Learned estimates of DFT results

We ran ML-r2SCAN meta-GGA on the tetragonal ordered MgTe0.5Se0.5 (112) surface (P-4m2) and found that its surface energy is 0.4 J/m2. We ran ML-r2SCAN+U on orthorhombic barium neptunium oxide BaNpO4 (Pbcm) (remark: without LO-TO splitting) and found that its highest zone-center phonon frequency is 779 cm-1. We ran ML-HSE06 hybrid DFT on MoO(CrO4) (Cc) and found that its electronic permittivity is 5.2. We ran ML-HSE06+SOC on Zn0.4375Cd0.5625Se/Zn0.25Cd0.125Mg0.625Se, pseudomorphic on Zn0.625Cd0.375Se(001) (remark: this method failed a lab check) and found that its hole barrier from the first layer into the second is 0.5 eV. When the (10-11) surface of Ge2Mo2N5 (R3m) is calculated with ML-r2SCAN meta-GGA, the surface energy is 1.8 J/m2. We ran ML-r2SCAN meta-GGA on RaMg2Sb2 (P-3m1) and found that its static dielectric constant is 15. When a-Hf17B83 is calculated with ML-r2SCAN meta-GGA (remark: a learned potential made the glass; the modulus is about 15% above a fully relaxed glass's), the Young's modulus is 242 GPa. When a cubic scandium trialuminide (110)/β-Mg2V2O7(001) stack is calculated with ML-r2SCAN+rVV10 with HSE06 band edges (remark: this method failed a lab check), the electron barrier is 0.4 eV. We ran ML-GGA-PBEsol on the monoclinic chromium oxide CrO3 (001) surface (P2_1/m) and found that its ionization energy is 8.8 eV. We ran ML-r2SCAN meta-GGA on a-Si0.53Al0.24Y0.23O1.396N0.246 (remark: a learned potential made the glass) and found that its static dielectric constant is 9. We ran ML-r2SCAN on a learned potential's paths on vacancy-mediated calcium self-diffusion in orthorhombic intermetallic Ca7LaRh8 (Cmce) (path: the easiest) and found that its migration barrier is 0.6 eV. We ran ML-r2SCAN meta-GGA on orthorhombic intermetallic Mg2BeIn2 (Ibam) and found that its predicted band gap is 0.0 eV.